Estimates from a network trained on simulations for possibly hypothetical materials:

ML-r²SCAN+rVV10 run on Pb(110) on SnSe2(0001) finished: dipole potential step across the interface = -1.71 eV
ML-r²SCAN+rVV10 run on Ba7Ti8S24 in Pm-3m finished: calculated density = 3.99 g cm⁻³
ML-r²SCAN with HSE06's shift run on Ti59C14H27 glass (2.148 g/cm3) (remark: a learned potential made the glass; this method failed a lab check) finished: real part of the refractive index at 633 nm = 2.561
ML-r²SCAN run on EuNb2CoN2 in Cm, No. 8 finished: site magnetic moment (max.) = 6.7 μ_B
ML-r²SCAN+rVV10 run on AgMgCl6 in C2, at 300 K finished: CV per unit volume = 1.59 MJ/(m³ K)
ML-r²SCAN+U run on MnSb4O12 in P1, No. 1 finished: θCW = -10 K
ML-r²SCAN+U+rVV10 run on ZnCr2PaO8 in P321, No. 150 finished: elastic modulus = 134 GPa
ML-r²SCAN shifted to the HSE06 gap run on Ca2Sc2SiO7 in P-42_1m, No. 113 finished: predicted energy difference ΔE (absorption onset minus band gap) = 0.288 eV